Neural-network predictions for materials that may not exist (not simulated directly):

Crystal	Space group	System	Theory	Remark	Result
tetragonal dizirconium silicide	#140	(211) slab	ML-r2SCAN	-	work function Φ 3.96 eV
rock salt-structured KBr(110) covered by Sr(111)	-	-	ML-r2SCAN+rVV10	this method failed a lab check	work of separation (WoS) 0.31 J/m2
orthorhombic dimanganese phosphide	#62	one phosphorus and one manganese atom with their lattice sites swapped, charge: 0	ML-r2SCAN	-	formation energy of a pair of neighbouring anti-site defects 3.66 eV
orthorhombic Co7Ga7MnTb	#25	(100) slab	ML-r2SCAN	-	work function Φ 4.36 eV